Output of a DFT surrogate for materials that may not exist:

amorphous Ge59La41 oxynitride with 17% N / an ML model of a learned potential / density (d) 5.05 g/cm³
melt-quenched amorphous Si0.72Mg0.28O1.57N0.1 / an ML model of a learned potential / density (d) 2.46 g/cm³
amorphous As34Y33Co30Ti3 oxynitride with 30% N / an ML model of a learned potential / density (d) 4.64 g/cm³
melt-quenched amorphous Ge15Te71Se14 / an ML model of a learned potential / density (d) 5.26 g/cm³
melt-quenched amorphous 52MgO·35SiO2·13Al2O3 / an ML model of a learned potential / density (d) 2.72 g/cm³
amorphous Si62Sr38 oxynitride with 14% N / an ML model of a learned potential / density (d) 3.34 g/cm³
amorphous Sr38Al28As20Y14 oxide / an ML model of a learned potential / density (d) 4.04 g/cm³
amorphous Al66Si34 oxynitride with 39% N / an ML model of a learned potential / density (d) 2.90 g/cm³
amorphous Ta47Sb44Sr9 oxide / an ML model of a learned potential / density (d) 5.55 g/cm³
melt-quenched amorphous 78SiO2·17.1Ta2O5·4.9Sc2O3 / an ML model of a learned potential / density (d) 3.66 g/cm³
melt-quenched amorphous Ge17Sb6Se11S66 / an ML model of a learned potential / density (d) 2.79 g/cm³
melt-quenched amorphous Ga11As14Sb63Se12 / an ML model of a learned potential / density (d) 5.70 g/cm³
melt-quenched amorphous Mg0.56Si0.44O1.195N0.163 / an ML model of a learned potential / density (d) 2.75 g/cm³
melt-quenched amorphous Ta0.44Si0.31Sr0.25O0.985N0.657 / an ML model of a learned potential / density (d) 5.70 g/cm³
melt-quenched amorphous 85.1SiO2·12.1Ta2O5·2.9Al2O3 / an ML model of a learned potential / density (d) 3.20 g/cm³
melt-quenched amorphous Mg0.45Si0.33Sr0.22O0.951N0.253 / an ML model of a learned potential / density (d) 3.31 g/cm³
melt-quenched amorphous 79.5SiO2·15.7Ta2O5·4.8Y2O3 / an ML model of a learned potential / density (d) 3.70 g/cm³
amorphous Si83Y17 oxynitride with 40% N / an ML model of a learned potential / density (d) 3.13 g/cm³
melt-quenched amorphous Ga23Ge40Sb12S25 / an ML model of a learned potential / density (d) 4.52 g/cm³
melt-quenched amorphous Si0.6Sc0.4O0.976N0.549 / an ML model of a learned potential / density (d) 3.12 g/cm³
melt-quenched amorphous Ge16As20Se64 / an ML model of a learned potential / density (d) 4.05 g/cm³
amorphous S90Y10 oxide / an ML model of a learned potential / density (d) 3.02 g/cm³
amorphous Si57Al39Ti4 oxide / an ML model of a learned potential / density (d) 2.40 g/cm³
melt-quenched amorphous 55Ga2O3·33Ta2O5·12Y2O3 / an ML model of a learned potential / density (d) 5.56 g/cm³